Estimated by a model fitted to DFT

orthorhombic Ba₃P₄ (110) deposited on tetragonal AgAlSe₂ (101) by ML-estimated r²SCAN+rVV10 => work of separation per unit area 0.87 J/m^2
cubic ErAs (100) deposited on cubic BaO (100) by ML-estimated r²SCAN+rVV10 (remark: this method failed a lab check: work of separation) => work of separation per unit area 1.06 J/m^2
cubic AuZn (100) deposited on hexagonal Lu (101̄1) by ML-estimated r²SCAN+rVV10 => work of separation per unit area 3.71 J/m^2
tetragonal AgYTe₂ (001) deposited on SiO₂ (001) [I4̄2d] by ML-estimated r²SCAN+rVV10 => work of separation per unit area 1.59 J/m^2